ML-r²SCAN gives GaTi4Te8 [P-1] a bulk modulus of 26.3 GPa.
ML-r2SCAN+rVV10 gives a-As<sub>44</sub>S<sub>56</sub> (at.%) (remark: a learned potential made the glass) a Young's modulus of 14.9 GPa.
ML-r2SCAN+rVV10 gives Ir(111) on Ta-ended Ta2N(0001) (ε-Fe2N structure) (remark: this method failed a lab check) a work of separation of 6.59 J/m².
ML-HSE06 with spin-orbit coupling where it matters, averaged at 300 K, over all directions predicts that CdBeOS [Cc] (carriers: holes) has a mean hole mass in HSE06 of 0.91 mₑ.
ML-r2SCAN+rVV10 with HSE06 band edges predicts that P3121 BeF2(10-11) on P-3m1 SrMg2Bi2(0001) has a valence offset (film less substrate) of -7.25 eV.
ML-r2SCAN+rVV10 predicts that Ca<sub>2</sub>BaCl<sub>6</sub> [#162] has a mean electron mass of 0.84 m_e.
ML-r2SCAN+rVV10 with HSE06 band edges gives the Sn(100)–1L-PtTe<sub>2</sub> interface (remark: this method failed a lab check) an electron barrier of 0.68 eV.
ML-r2SCAN+rVV10 gives UIrBa<sub>3</sub>S<sub>6</sub> [#167] (absolute temperature 300 K) an isotopically pure lattice thermal conductivity of 2.43 W/(m K).